Estimated by a model fitted to DFT

Task: estimate the estimated HSE06 hybrid DFT result for the F-Cl pair (F_N–Cl_i) in hexagonal BN (remark: shallow levels aren't counted).
Answer: trap level E_t − E_v (0/1-) 4.41 eV

Q: What does ML-estimated HSE06 hybrid DFT give for Al on Si's site next to interstitial C in alpha-quartz SiO2 in P3221?
A: The pairing energy for Fermi level at the conduction band minimum (energy released on pairing) is -1.15 eV.

Q: What does surrogate HSE06 hybrid DFT give for the Cl-S pair (Cl_O–S_O) in monoclinic ZrO2 in P21/c (remark: shallow levels aren't counted)?
A: The trap level E_t − E_v (3+/1+) is 1.91 eV.

Q: What does ML-HSE06 hybrid DFT give for the Al-H pair (Al_C–H_i) in β-SiC?
A: The pairing energy for Al_C^0 + H_i^1+ ⇌ (Al_C-H_i)^1+ (energy released on pairing) is 1.06 eV.

Q: What does ML-HSE06 hybrid DFT give for the Al-Mg pair (Al_Sn–Mg_Sn) in tetragonal SnO?
A: The pairing energy for neutral defects (energy released on pairing) is 0.09 eV.

Q: What does estimated HSE06 hybrid DFT give for the Fe-Zr pair (Fe_Ga–Zr_Ga) in wurtzite GaN?
A: The pairing energy for Fermi level at the valence band maximum (energy released on pairing) is 0.09 eV.

Task: estimate the ML-estimated r2SCAN meta-GGA result for Fe_i migration in monoclinic HfO2 in P21/c (triply positive).
Answer: migration barrier 3.33 eV

Q: What does ML-predicted HSE06 hybrid DFT give for the Fe-Na pair (Fe_i–Na_i) in cuprite (Cu2O)?
A: The pairing energy for Fe_i^0 + Na_i^1+ ⇌ (Fe_i-Na_i)^1+ (energy released on pairing) is 0.05 eV.

Task: estimate the ML-HSE06 hybrid DFT result for the O-Si pair (O_i–Si_i) in β-Si3N4 in P63/m.
Answer: pairing energy for Fermi level at the conduction band minimum (energy released on pairing) -0.68 eV

Q: What does ML-estimated HSE06 hybrid DFT give for the Nb-Sn pair (Nb_Ga–Sn_In) in monoclinic InGaZnO4 in P2/m (ordered alloy phase)?
A: The pairing energy for neutral defects (energy released on pairing) is -0.52 eV.

Task: estimate the estimated HSE06 hybrid DFT result for Be on La's site next to Mo on La's site in hexagonal La2O3 in P-3m1.
Answer: pairing energy for Be_La^1+ + Mo_La^3+ ⇌ (Be_La-Mo_La)^4+ (energy released on pairing) 0.4 eV

Task: estimate the estimated HSE06 hybrid DFT result for the Te-vacancy pair (Te_O–V_Ge) in argutite (GeO2).
Answer: pairing energy for Te_O^4+ + V_Ge^0 ⇌ (Te_O-V_Ge)^4+ (energy released on pairing) 7.33 eV

Task: estimate the ML-estimated HSE06 hybrid DFT result for the Cl-Ge pair (Cl_As–Ge_Ga) in zinc-blende GaAs in F-43m.
Answer: pairing energy for Cl_As^2+ + Ge_Ga^1+ ⇌ (Cl_As-Ge_Ga)^3+ (energy released on pairing) -0.86 eV

Q: What does ML-predicted HSE06 hybrid DFT give for interstitial Cl next to interstitial vanadium (V, which isn't a vacancy) in diamond cubic Si in Fd-3m?
A: The pairing energy for Cl_i^0 + vanadium_i^0 ⇌ (Cl_i-vanadium_i)^0 (energy released on pairing) is 1.41 eV.

Q: What does ML-HSE06 hybrid DFT give for Ca on Ga's site next to Na on Ga's site in β-Ga2O3 in C2/m (remark: shallow levels aren't counted)?
A: The trap level E_t − E_v (0/1-) is 1.2 eV.

Q: What does estimated HSE06 hybrid DFT give for Ba on Al's site next to Si on Al's site in rhombohedral LaAlO3 in R-3c (remark: shallow levels aren't counted)?
A: The trap level E_t − E_v (1+/0) is 1.21 eV.